Compound & Space group & Theory & ΔE$_{f}$ [eV per atom] \\
\hline
Ag$_{5}$Ge$_{6}$ & #68 & ML-r2SCAN & 0.22 \\